## Sr3PtZr (Pnma, orthorhombic), neutral vacancy on the Zr sublattice, Zr-rich regime
ML-DFT (r2SCAN) results
formation enthalpy: 1.13 eV

## CaMg2MoO6 (R3, rhombohedral), neutral vacancy on the O sublattice, O-rich regime
ML-DFT (r2SCAN) results
formation enthalpy: 4.85 eV

## Li5Mo7N12 (Cmc21, orthorhombic), neutral vacancy on the N sublattice, N-rich regime
ML-DFT (r2SCAN) results
formation enthalpy: 1.25 eV

## Tl3Pm2ErTe6 (C2/m, monoclinic), neutral vacancy on the Te sublattice, Te-rich regime
ML-r2SCAN+rVV10 results
formation enthalpy: 3.83 eV

## SrPbNiO4 (P212121, orthorhombic), neutral vacancy on the O sublattice, O-rich regime
ML-hybrid DFT (HSE06) results
formation enthalpy: 1.76 eV

## Zr6MnZn2Ni5Rh4 (Cmmm, orthorhombic), neutral vacancy on the Zn sublattice, Zn-rich regime
ML-DFT (r2SCAN) results
formation enthalpy: 1.72 eV

## Hf8O15 (P1, triclinic), neutral vacancy on the O sublattice, O-rich regime
ML-DFT (r2SCAN) results
formation enthalpy: 6.16 eV

## ordered Ge0.625Si0.375O2 (C2, monoclinic), neutral vacancy on the Si sublattice, Si-rich regime
ML-DFT (r2SCAN) results
formation enthalpy: 13.46 eV